ML estimates for possibly hypothetical materials (not first-principles results):

In7RuP8O32 in C2/m | ML-HSE06 | largest atomic moment 0.9 μB